ML-HSE predicts that Cs2GdS4Sc (space group P-3m1) has an estimated VBM–CBM gap of 2.90 eV.